# ML estimates for known or invented materials (not first-principles results)

We ran ML-r2SCAN+rVV10 on Ca4TbNd3Ag4Se8S4 (Fdd2) and found that its average electron effective mass is 0.64 m_0.
We ran ML-r2SCAN meta-GGA on tetragonal CaY9P3O23 (P-42m, No. 111) and found that its average electron effective mass is 1.28 m_0.
When P12H11Br3Te2 (P-1) is calculated with ML-r2SCAN+rVV10, the average electron effective mass is 1.59 m_0.
When Sn2SeS (P21/m) is calculated with ML-r2SCAN meta-GGA, the average electron effective mass is 0.275 m_0.
When rhombohedral KCo3(SO4)2(OH)6 (R-3m, No. 166) is calculated with ML-r2SCAN+U, the average electron effective mass is 12.2 m_0.
When tetragonal Sr2PuO4 (I4/mmm, No. 139) is calculated with ML-r2SCAN meta-GGA, the average electron effective mass is 5.9 m_0.
When trigonal BiSnO2Br (P-31m, No. 162) is calculated with ML-r2SCAN meta-GGA, the average electron effective mass is 0.34 m_0.
We ran ML-r2SCAN meta-GGA on monoclinic Fr5PuO6 (C2/m, No. 12) and found that its average electron effective mass is 18.5 m_0.
We ran ML-r2SCAN meta-GGA on monoclinic Ac2BiH3 (C2/m, No. 12) and found that its average electron effective mass is 0.47 m_0.
When triclinic Cs4CuTa3F22 (P-1, No. 2) is calculated with ML-r2SCAN+rVV10, the average electron effective mass is 38 m_0.
We ran ML-r2SCAN meta-GGA on tetragonal Li2MgTa2O7 (I4/mmm, No. 139) and found that its average electron effective mass is 0.50 m_0.
When triclinic Li11H12FIN4O3 (P1, No. 1) is calculated with ML-r2SCAN+rVV10, the average electron effective mass is 0.71 m_0.
We ran ML-r2SCAN meta-GGA on monoclinic Sr8Y2Nb3Cu3O23 (P21/c, No. 14) and found that its average electron effective mass is 3.3 m_0.
We ran ML-r2SCAN+rVV10 on triclinic C11H10MoNO4Ta (P-1, No. 2) and found that its average electron effective mass is 7.9 m_0.
When monoclinic NaVO2F2 (P21, No. 4) is calculated with ML-r2SCAN meta-GGA, the average electron effective mass is 3.0 m_0.
When AsCr2TaO8 (Cmmm) is calculated with ML-r2SCAN+U, the average electron effective mass is 1.12 m_0.
When triclinic C4H12CaO10 (P-1, No. 2) is calculated with ML-r2SCAN+rVV10, the average electron effective mass is 6.5 m_0.
When rhombohedral CdMnI4 (R-3m, No. 166) is calculated with ML-r2SCAN+U+rVV10, the average electron effective mass is 0.63 m_0.
When triclinic CoSb2F12 (P1, No. 1) is calculated with ML-r2SCAN+U, the average electron effective mass is 0.78 m_0.
We ran ML-r2SCAN meta-GGA on tetragonal YCeO2Te (I4mm, No. 107) and found that its average electron effective mass is 2.52 m_0.
We ran ML-r2SCAN+rVV10 on CdIn2OS3 (P1) and found that its average electron effective mass is 0.200 m_0.
We ran ML-r2SCAN meta-GGA on triclinic Na2ZrGe2O7 (P-1, No. 2) and found that its average electron effective mass is 0.50 m_0.
We ran ML-r2SCAN+rVV10 on AgH14C7N7O7 (P-1) and found that its average electron effective mass is 6.6 m_0.
When monoclinic Ra2MoO4 (C2/m, No. 12) is calculated with ML-r2SCAN+U, the average electron effective mass is 1.68 m_0.
When trigonal CaPbGeBr6 (P-31c, No. 163) is calculated with ML-r2SCAN+rVV10, the average electron effective mass is 0.75 m_0.
When monoclinic KRh3Se5 (P21/c, No. 14) is calculated with ML-r2SCAN+rVV10, the average electron effective mass is 1.06 m_0.
We ran ML-r2SCAN meta-GGA on Ta2VB3O12 (I41/amd) and found that its average electron effective mass is 4.5 m_0.
We ran ML-r2SCAN meta-GGA on BaSr3Hf2Ti2O12 (R3m) and found that its average electron effective mass is 1.08 m_0.
When triclinic C16B13PaO2 (P-1, No. 2) is calculated with ML-r2SCAN+rVV10, the average electron effective mass is 1.66 m_0.
We ran ML-r2SCAN meta-GGA on rhombohedral KBi(SO4)2 (R-3, No. 148) and found that its average electron effective mass is 1.39 m_0.
We ran ML-r2SCAN+rVV10 on monoclinic ZnAu2F8 (C2/m, No. 12) and found that its average electron effective mass is 1.38 m_0.
When Ba2CeThAs4 (Imma) is calculated with ML-r2SCAN+rVV10, the average electron effective mass is 13.1 m_0.